crystal & symmetry & system & method & remark & formation energy with Fermi level at valence band top (charge -1) [eV] \\
\hline
tetragonal YAgSe2 & I-42d & point defect Mg_Y, in the growth that favours it most & ML-r2SCAN+rVV10 with HSE06 band edges & further charges may be stable & 1.36 \\
monoclinic rubidium niobate (RbNbO3) & C2/m & point defect O_i, in the growth that favours it most & ML-r2SCAN with HSE06 band edges & further charges may be stable & 4.24 \\
trigonal Cu2BaGeS4 & P3121 & point defect Se_S, in the growth that favours it most & ML-r2SCAN with HSE06 band edges & further charges may be stable & 2.94 \\
monoclinic trisodium borate (Na3BO3) & P21/c & point defect N_O, in the growth that favours it most & ML-r2SCAN with HSE06 band edges & further charges may be stable & 4.71 \\
In3AlSb4 & P-43m & Sn on Sb's site, in the growth that favours it most & ML-r2SCAN+rVV10 with HSE06 band edges & further charges may be stable & 0.81 \\
Sr6ScAl(BO3)6 & R-3 & N on O's site, in the growth that favours it most & ML-r2SCAN with HSE06 band edges & further charges may be stable & 5.16 \\
orthorhombic LiK3GeO4 & Pbca & point defect H_i, in the growth that favours it most & ML-r2SCAN with HSE06 band edges & further charges may be stable & 5.82 \\
rhombohedral Cd4SeS3 & R3m & point defect Cl_S, in the growth that favours it most & ML-r2SCAN+rVV10 with HSE06 band edges & further charges may be stable & 3.36 \\
triclinic GaInP2 & P-1 & point defect S_P, in the growth that favours it most & ML-r2SCAN+rVV10 with HSE06 band edges & further charges may be stable & 3.05 \\
monoclinic Bi2BaB4O10 & P21/c & point defect Cl_O, in the growth that favours it most & ML-r2SCAN with HSE06 band edges & further charges may be stable & 6.96 \\
Cu2ZnGeTe2S2 & C2 & Cu vacancy, in the growth that favours it most & ML-r2SCAN with HSE06 band edges & further charges may be stable & 0.60 \\
NASICON-type RbSn2P3O12 & - & point defect N_O, in the growth that favours it most & ML-r2SCAN with HSE06 band edges & further charges may be stable & 5.81 \\